Properties predicted by machine learning for known or invented materials (not first-principles results)

amorphous ZnO-Al2O3-Ga2O3-SiO2 (molar ratio 73.3:9.3:7:10.5) was studied in ML-r2SCAN (remark: a learned potential made the glass), where its static dielectric constant equals 10.6. amorphous Sc78Ni22 oxide was studied in ML-r2SCAN (remark: a learned potential made the glass), where its static dielectric constant equals 19.2. Within ML-r2SCAN, amorphous Si56La30Al14 oxide (remark: a learned potential made the glass) is found to have a static dielectric constant of 10.0. Within ML-r2SCAN, amorphous N73Ta27 oxynitride with 35% N (remark: a learned potential made the glass) is found to have a static dielectric constant of 11.7.